All results below come from a machine-learned surrogate that estimates what the named method would give; none is a calculation or measurement. Some random noise has been added.

The estimated HSE06 result for the Eb (isolated defects minus complex) for neutral defects of a fluorine–tantalum defect pair (F_i–Ta_i) in zinc-blende SiC is 2.5 eV.
Modelling interstitial Ru next to interstitial Ta in theta-Al2O3 (C2/m) with estimated HSE06, one finds that the complex binding energy (neutral pair from neutral constituents, positive means attraction) is 2.4 eV.
In estimated HSE06, the binding energy (positive if they attract) (between neutral defects) associated with Hf on In's site next to interstitial Zr in zinc-blende InP (F-43m) is about 0.57 eV.
Property: pair binding strength (energy by which the neutral pair lies below its separate neutral constituents); system: a defect pair in 1L WSe₂ with an added tantalum atom on top of the layer next to the vanadium adatom; estimated HSE06 value: 2.5 eV.
The estimated HSE06 number for the association energy for neutral pair from neutral constituents (energy released on pairing) of the Ba–Bi complex (Ba_W–Bi_S) in tungstenite (WS2) (P63/mmc) is 0.4 eV.
Note that the estimated HSE06 binding energy of the complex (positive if bound) for neutral defects for a Ta–W defect pair (Ta_i–W_Ga) in zinc-blende gallium antimonide is 2.40 eV.
If you need the pair dissociation energy (energy needed to split the neutral pair into isolated neutral defects) for the first-neighbour pair formed by bismuth at a site normally held by S and a single beryllium atom replacing W in 1L WS₂, estimated HSE06 gives 1.5 eV.
In the estimated HSE06 description of a chromium–silver defect pair (Cr$_{\mathrm{i}}$–Ag$_{\mathrm{i}}$) in rutile SnO$_{2}$, the pair binding energy (neutral pair from neutral constituents, positive means attraction) is about 0.9 eV.
The value we adopt for the estimated HSE06 binding energy for neutral defects (positive means attraction) of tantalum at the zinc position neighboring indium at the zinc position in TeZn (F-43m) is 0.5 eV.
Q: What is the estimated HSE06 binding energy of the complex (energy released on pairing) for neutral defects for the Nb$_{Ga}$–F$_{i}$ complex in CuAu-type In$_{0.5}$Ga$_{0.5}$As (chemically ordered alloy)? A: 2.0 eV.
Entry for a Pt interstitial defect adjacent to a C interstitial defect ($\mathrm{Pt_{i}}$–$\mathrm{C_{i}}$) in zinc-blende ZnS (F$\bar{4}$3m): estimated HSE06 binding energy (positive if they attract) (between neutral defects) = 2.87 eV.
